# Neural-network predictions (not calculations)

ML-DFT-r2SCAN run on hexagonal Ni₂Au₃Ca (P6/mmm, no. 191), neutral missing Ni atom, μ_Ni at the Ni-rich limit finished: formation enthalpy = 0.2 eV
ML-DFT-r2SCAN run on trigonal SnLi₂N₂ (P3̄m1, no. 164), neutral missing N atom, μ_N at the N-rich limit finished: formation enthalpy = 3.0 eV
ML-DFT-r2SCAN run on langasite-type TaAl₃Ca₃Si₂O₁₄, neutral missing Al atom, μ_Al at the Al-rich limit finished: formation enthalpy = 12.7 eV
ML-r2SCAN+U run on tetragonal Sr₅P₂O₂ (P4/mmm, no. 123), neutral missing Sr atom, μ_Sr at the Sr-rich limit finished: formation enthalpy = 3.4 eV